crystal  symmetry  system  method  remark  result
LaYMgO4  Pnma  Nd on Y's site, in the growth that favours it most  ML-r²SCAN with HSE06 band edges  further charges may be stable  ΔH_f (E_F = E_VBM + E_g/2) 0.2 eV
film of K2Te(111) on cubic Sn(111)  -  -  ML-r²SCAN+rVV10 with HSE06 band edges  -  barrier height for holes going from K2Te to Sn -1.7 eV